ML-HSE06 gives C<sub>7</sub>H<sub>7</sub>NO<sub>4</sub>U (space group P-1, No. 2) a predicted band gap with spin-orbit coupling of 3.91 eV. ML-r2SCAN predicts that Ba3Sr12Mo2W9O48 (space group Cmce) has a predicted band gap with spin-orbit coupling of 3.49 eV.